A fitted model's guesses for possibly hypothetical materials (not calculations)

A Co substitutional on Al (Co$_{Al}$) in CuAlSeS (space group I2$_{1}$2$_{1}$2$_{1}$) was studied in ML-r²SCAN with HSE06 band edges (remark: further charges may be stable), where its (0/-) defect level below the bottom of the conduction band equals 2.01 eV.
F on S's site in Ba4Te3S (space group Pmm2) was studied in ML-HSE06 (remark: further charges may be stable), where its (0/-) defect level below the bottom of the conduction band equals 0.01 eV.
A missing Ni atom (v$_{Ni}$) in Ni$_{4}$PtTi$_{2}$O$_{10}$ (space group Cmce) was studied in ML-DD-RSH-CAM (remark: further charges may be stable), where its (0/-) defect level below the bottom of the conduction band equals 2.81 eV.
As on S's site in Ca2P2S6 (space group P21/c) was studied in ML-r²SCAN with HSE06 band edges (remark: further charges may be stable), where its (0/-) defect level below the bottom of the conduction band equals 2.43 eV.
A missing O atom (Va$_{O}$) in SbO(VO$_{4}$) (space group P2$_{1}$2$_{1}$2$_{1}$) was studied in ML-HSE06 (remark: further charges may be stable), where its (0/-) defect level below the bottom of the conduction band equals 0.59 eV.
A missing O atom (v$_{O}$) in NaMgO$_{2}$ (space group C2/m) was studied in ML-HSE06 (remark: further charges may be stable), where its (0/-) defect level below the bottom of the conduction band equals 2.14 eV.
Interstitial H in K2TiF6 (space group Fm-3m) was studied in ML-DD-RSH-CAM (remark: further charges may be stable), where its (0/-) defect level below the bottom of the conduction band equals 1.46 eV.
Interstitial P (P$_{i}$) in Ga$_{3}$Sb$_{2}$P (space group Cc) was studied in ML-HSE06 (remark: further charges may be stable), where its (0/-) defect level below the bottom of the conduction band equals 0.68 eV.